ML estimates for possibly hypothetical materials (not simulated directly):

1. P6/mmm ThNi2 (0001)/Imma Zn2SnO4 (001) [spinel (100)] Schottky contact: ML-r2SCAN+rVV10 with HSE06 band edges (remark: this method failed a lab check) barrier height Φ_Bp 3.00 eV
2. Im-3m Na (100)/Fd-3m La2Hf2O7 (110) Schottky contact: ML-r2SCAN+rVV10 with HSE06 band edges (remark: this method failed a lab check) barrier height Φ_Bp 4.56 eV
3. P4/mmm CoPt (001)/Pnma CaSnO3 (001) Schottky contact: ML-r2SCAN+rVV10 with HSE06 band edges (remark: this method failed a lab check) barrier height Φ_Bp 3.63 eV
4. Pbcn Mo2C (101)/Fm-3m RbF (100) Schottky contact: ML-r2SCAN+rVV10 with HSE06 band edges (remark: this method failed a lab check) barrier height Φ_Bp 6.58 eV